Estimates, from a fitted model

Table. ML-estimated band gap energy [eV].
selenium monoxide (SeO), 3.07
Eu<sub>0.75</sub>Sr<sub>0.25</sub>Cd<sub>2</sub>Sb<sub>2</sub>, 0.47
LiH<sub>5</sub>C<sub>2</sub>S<sub>2</sub>Te<sub>3</sub>, 1.74
Na1.96Ag0.04ZnGe2S6, 3.00
S<sub>0.2</sub>Te<sub>0.8</sub>, 0.67
Si<sub>0.1</sub>Sn<sub>0.9</sub>InAsSe, 0.68
Al<sub>0.06</sub>Pd<sub>0.94</sub>S (P4<sub>2</sub>/m), 0.95
TaGd<sub>3</sub>O<sub>7</sub>, 4.52
CsGeP3O7, 5.31
Er<sub>2</sub>HfS<sub>5</sub>, 1.44
CoSi<sub>5</sub>Sb<sub>3</sub>, 0.68
KYbEuS3, 2.16
C<sub>0.85</sub>N<sub>0.15</sub>O<sub>2</sub>, 4.12
SrIn<sub>2</sub>Se<sub>4</sub>, 2.38
potassium tetraiodozincate (K<sub>2</sub>ZnI<sub>4</sub>) (P2<sub>1</sub>), 4.32
Sr5As3Si, 0.90
Al<sub>0.95</sub>Ga<sub>0.05</sub>As<sub>0.46</sub>Sb<sub>0.54</sub>, 1.61
In<sub>5</sub>AgSe<sub>0.4</sub>S<sub>7.6</sub>, 1.77
copper(II) iodide (CuI<sub>2</sub>), 1.48
BiCl, 0.58
SrHgGeS<sub>4</sub>, 3.01
La0.02Pr0.98FeO3 (Pnma), 2.07
K<sub>6</sub>MgTe<sub>4</sub>, 2.68
Li<sub>2</sub>Ge<sub>0.95</sub>Pb<sub>0.05</sub>SeO<sub>6</sub>, 4.27